A neutral N vacancy in C4K8N2O3 in P21/c (N-rich) was studied in ML-r2SCAN+rVV10, where its defect formation enthalpy ΔH_f equals 2.95 eV.
The neutral point defect Va_{K} in orthorhombic K2AsH in Cmcm (K-rich conditions) was studied in ML-r2SCAN, where its defect formation enthalpy ΔH_f equals 1.89 eV.
The neutral point defect Va_{Si} in monoclinic Pd5Si2S7 in Cc (Si-rich conditions) was studied in ML-r2SCAN, where its defect formation enthalpy ΔH_f equals 3.28 eV.
The neutral point defect Va_{Cl} in triclinic C15H11Cl2NO2 in P-1 (Cl-rich conditions) was studied in ML-r2SCAN, where its defect formation enthalpy ΔH_f equals 2.51 eV.
Within ML-r2SCAN, the neutral point defect Va_{N} in rhombohedral NaMoN2 in R3m (N-rich conditions) is found to have a defect formation enthalpy ΔH_f of 0.35 eV.
A neutral Fe vacancy in Mn3FeN in Pm-3m (Fe-rich) was studied in ML-r2SCAN, where its defect formation enthalpy ΔH_f equals 1.01 eV.
The neutral point defect Va_{Rh} in orthorhombic MoRhB in Cmcm (Rh-rich conditions) was studied in ML-r2SCAN, where its defect formation enthalpy ΔH_f equals 1.97 eV.
Within ML-r2SCAN, the neutral point defect Va_{Ge} in orthorhombic ZrMoGe in Pnma (Ge-rich conditions) is found to have a defect formation enthalpy ΔH_f of 3.82 eV.